These calculated values have been blurred a little, so none is exact.

Applied to the SiGe (Ge fraction 0.125)–SiGe (Ge fraction 0.34375) heterointerface, pseudomorphic on Si(001), approximate HSE06 with spin–orbit coupling gives the conduction band discontinuity ΔE$_{c}$ (positive if higher in Si$_{0.65625}$Ge$_{0.34375}$) as 0.4 eV.
For the conduction band discontinuity ΔE$_{c}$ (positive if higher in Al$_{0.9375}$Ga$_{0.0625}$P) for the Al$_{0.4375}$Ga$_{0.5625}$As$_{0.25}$P$_{0.75}$–AlGaP (Al fraction 0.9375) heterointerface, pseudomorphic on In$_{0.3125}$Ga$_{0.6875}$P(001), the approximate HSE06 with spin–orbit coupling value is -0.23 eV.
System: the MgSTe (Te fraction 0.25)–HgCdS (Hg fraction 0.6875) heterointerface, pseudomorphic on InP(001); functional: approximate HSE06 with spin–orbit coupling; conduction band discontinuity ΔE$_{c}$ (positive if higher in Hg$_{0.6875}$Cd$_{0.3125}$S): about -2.3 eV.
The conduction band discontinuity ΔE$_{c}$ (positive if higher in In$_{0.3125}$Al$_{0.6875}$As$_{0.9375}$Sb$_{0.0625}$) obtained with approximate HSE06 with spin–orbit coupling for Zn0.375Mg0.625Se/In0.3125Al0.6875As0.9375Sb0.0625 on InP(110) (remark: this method failed a lab check: barrier for electrons) is about 0.06 eV.
In the approximate dielectric-dependent hybrid with spin–orbit coupling description of SrTiO3/LaGa0.75Y0.25O3 on LaGa0.75Y0.25O3(001) (remark: this method failed a lab check: barrier for electrons), the conduction band discontinuity ΔE$_{c}$ (positive if higher in LaGa$_{0.75}$Y$_{0.25}$O$_{3}$) is 2.63 eV.
Density functional theory with approximate dielectric-dependent hybrid with spin–orbit coupling puts the conduction band discontinuity ΔE$_{c}$ (positive if higher in β-Al$_{0.25}$In$_{0.25}$Ga$_{1.5}$O$_{3}$) for the β-Al$_{0.25}$In$_{0.5}$Ga$_{1.25}$O$_{3}$–β-Al$_{0.25}$In$_{0.25}$Ga$_{1.5}$O$_{3}$ heterointerface, pseudomorphic on β-Al$_{0.25}$In$_{0.5}$Ga$_{1.25}$O$_{3}$(010) at about 0.01 eV.
The predicted conduction band discontinuity ΔE$_{c}$ (positive if higher in In$_{0.0625}$Al$_{0.9375}$Sb) for the InAs–InAlSb (In fraction 0.0625) heterointerface, pseudomorphic on GaSb(001), using approximate HSE06 with spin–orbit coupling, is about 1.54 eV.
